Surrogate-model predictions

Mn migration by the vacancy mechanism in SiC (F-43m) (3C, on C's site, paired with a vacancy of C, charge +2) was studied in ML-estimated DFT-r2SCAN, where its migration barrier equals 5.9 eV.
Sn on Ga's site next to interstitial Na in InGaZnO4 (P2/m) (an ordered alloy) was studied in estimated DFT-HSE06, where its complex binding energy (EF at the CBM, energy released on pairing) equals -0.34 eV.
S on F's site next to interstitial C in CaF2 (Fm-3m) was studied in ML-DFT-HSE06, where its complex binding energy (neutral pair from neutral constituents, energy released on pairing) equals 2.38 eV.
Diffusion of interstitial Ga in zinc-blende ZnS (singly positive) was studied in surrogate DFT-r2SCAN, where its migration barrier equals 0.98 eV.
Within estimated DFT-HSE06, B on the Mg site next to As on the O site in MgO (Fm-3m) is found to have a complex binding energy (As_O^{3+} + B_Mg^{+} -> (As_O–B_Mg)^{4+}, energy released on pairing) of 2.25 eV.
Within estimated DFT-HSE06, a missing Al atom next to Mn on the Al site in theta-Al2O3 (remark: shallow levels aren't counted) is found to have a (-/0) level relative to the valence band maximum of 1.52 eV.
Within estimated DFT-HSE06, interstitial Na next to Sb on the Si site in low quartz (SiO2) (remark: shallow levels aren't counted) is found to have a (2-/0) level relative to the valence band maximum of 7.08 eV.
Within estimated DFT-r2SCAN, diffusion of interstitial vanadium in zinc-blende GaSb (doubly positive) is found to have a migration barrier of 1.15 eV.
Within surrogate DFT-HSE06, W on the Hf site next to C on the O site in m-HfO2 is found to have a complex binding energy (C_O^{-} + W_Hf^{+} -> (C_O–W_Hf)^{0}, energy released on pairing) of 2.81 eV.
Within estimated DFT-HSE06, Mn on the B site next to In on the B site in h-BN (P6_3/mmc) (remark: shallow levels aren't counted) is found to have a (2-/-) level relative to the valence band maximum of 5.33 eV.
Within surrogate DFT-HSE06, B on Sc's site next to S on O's site in cubic Sc2O3 (Ia-3) (remark: shallow levels aren't counted) is found to have a (2-/0) level's depth below the conduction band minimum of 0.34 eV.
Within ML-DFT-HSE06, C on the P site next to C on the P site in cubic GaP is found to have a complex binding energy (EF at the CBM, energy released on pairing) of -0.4 eV.
Within ML-estimated DFT-r2SCAN, diffusion of interstitial B in monoclinic ZrO2 (singly negative) is found to have a migration barrier of 1.82 eV.
Within ML-DFT-r2SCAN, diffusion of interstitial Au in anatase TiO2 (singly negative) is found to have a migration barrier of 0.95 eV.
Within estimated DFT-HSE06, diffusion of interstitial Ni in wurtzite AlN (singly positive) is found to have a migration barrier of 1.05 eV.
Within ML-estimated DFT-HSE06, Sb on the Sr site next to Na on the Sr site in tetragonal SrTiO3 (remark: shallow levels aren't counted) is found to have a (0/2+) level relative to the valence band maximum of 1.88 eV.